Estimates, from a fitted model

Columns: ML-estimated bulk modulus B [gigapascals]; ML-estimated volume per atom [Å³]; ML-estimated Debye temperature Θ_D [kelvin]; ML-estimated ΔH_f [eV/atom]
CaO₂ | 110 12.15 556 -2.26
Co2P5 | 170 13.76 641 -0.45
AgSe₄Au (space group P2/c) | 38 23.1 181 -0.08
CoMnFeZn (space group Im-3m) | 140 12.28 376 -0.08
CeBrO (space group P4/nmm) | 52 21.3 255 -3.29
MgSn (space group Pm-3m) | 42 24.1 216 -0.21
Mg₃YRu | 63 21.5 325 -0.21
B₀.₃₆C₀.₆₄N₀.₆₇ | 21 13.91 366 -0.04